Machine-learning estimates, not calculations

At the estimated r2SCAN+rVV10 level, Fm-3m Al(111) on Fm-3m PbSe(110) (remark: this method failed a lab check: work of separation) shows an interface separation energy of 0.79 J/m2. According to estimated r2SCAN+rVV10, the Pd3Sn(110)/Cu3NbSe4(110) interface (remark: this method failed a lab check: work of separation) has an interface separation energy of 1.46 J/m2.